## K2SHBr [P21/m]
ML-r2SCAN+rVV10 results
effective mass (holes): 3.9 mₑ

## ZnCN2 [Pmc21]
ML-r2SCAN, averaged at 300 K, over all directions results
direction-averaged hole mass: 1.35 mₑ

## CdScCaNaF8 [P-1]
ML-r2SCAN+U results
effective mass (holes): 11.3 mₑ

## Mg2MoO6Se [P213]
ML-r2SCAN results
effective mass (holes): 17.9 mₑ

## NaLiScBr5 [C2/c]
ML-r2SCAN+rVV10 results
effective mass (holes): 2.80 mₑ

## Ag5F7 [P-1]
ML-r2SCAN results
effective mass (holes): 4.3 mₑ

## V2TiMnO6 [P1]
ML-r2SCAN+U results
effective mass (holes): 6.5 mₑ

## Na6Ge2O7 [P-1]
ML-r2SCAN results
effective mass (holes): 13.7 mₑ

## Np3NaK2O12 [R-3m]
ML-r2SCAN results
effective mass (holes): 5.1 mₑ

## yttrium borate (YBO3) [R-3c]
ML-r2SCAN results
effective mass (holes): 2.12 mₑ

## Bi4Mg3Er3NaO18 [R-3c]
ML-r2SCAN results
effective mass (holes): 4.0 mₑ

## C10H20O3S2 [P-1]
ML-r2SCAN+rVV10 results
effective mass (holes): 10.9 mₑ

## V2SiO6 [P21]
ML-r2SCAN+U results
effective mass (holes): 5.7 mₑ

## Na5CsCl6 [C2/m]
ML-r2SCAN+rVV10 results
effective mass (holes): 3.3 mₑ

## GaKH2 [Cmcm]
ML-r2SCAN results
effective mass (holes): 0.37 mₑ

## caesium hexachloroosmate (Cs2OsCl6) [Fm-3m]
ML-r2SCAN+rVV10 results
effective mass (holes): 6.8 mₑ

## KAsP2O8 [P-3]
ML-r2SCAN results
effective mass (holes): 3.4 mₑ

## C16H16Ag2F6N2O6Se4 [P-1]
ML-r2SCAN+rVV10 results
effective mass (holes): 6.0 mₑ

## VBaAgO4 [Pnma]
ML-r2SCAN results
effective mass (holes): 3.4 mₑ

## CuBi3O6 [P2/m]
ML-r2SCAN results
effective mass (holes): 2.24 mₑ

## TlGdS2O8 [P-3m1]
ML-r2SCAN results
effective mass (holes): 6.3 mₑ

## TlCsGeO2Te [C2/m]
ML-r2SCAN+rVV10 results
effective mass (holes): 1.01 mₑ

## C8H18Cl2Cu2S2 [P21/c]
ML-r2SCAN+rVV10 results
effective mass (holes): 12.9 mₑ

## Ta2Ca3O8 [C2/c]
ML-r2SCAN results
effective mass (holes): 5.2 mₑ

## CoTe2O5 [Pnma]
ML-r2SCAN+U results
effective mass (holes): 4.8 mₑ

## Sr3Sc2UO9 [P-3c1]
ML-r2SCAN+U results
effective mass (holes): 2.29 mₑ

## CrUCl6 [C2/m]
ML-r2SCAN+U+rVV10 results
effective mass (holes): 7.6 mₑ

## TaAg3Sn5Cl3F15 [Cmcm]
ML-r2SCAN+rVV10 results
effective mass (holes): 2.87 mₑ

## erbium ruthenate (Er2Ru2O7) [Cm]
ML-r2SCAN results
effective mass (holes): 4.1 mₑ

## europium(III) oxide (Eu2O3) [P-3m1]
ML-r2SCAN results
effective mass (holes): 2.78 mₑ

## Ba12BeP2N4F8 [Pnma]
ML-r2SCAN+rVV10 results
effective mass (holes): 2.75 mₑ

## C10H20ClFO3 [F222]
ML-r2SCAN+rVV10 results
effective mass (holes): 14.9 mₑ